Machine-learning estimates, not calculations

We ran estimated r²SCAN+rVV10 on ZrNi₃(0001) (P6₃/mmc) on an YIr₂(111) (Fd-3m) substrate and found that its work of separation is 4.2 J/m².